Estimated by a model fitted to DFT

## rhombohedral Ba3W2O9(11-20) on an orthorhombic RuAs2(010) substrate
ML-estimated r2SCAN+rVV10 results
work of separation: 0.36 J/m2